Compound & Space group & Method & Average electron effective mass [mₑ] \\
\hline
AuRb$_6$Br$_5$ & C2/m, No. 12 & ML-r2SCAN+rVV10 & 1.3 \\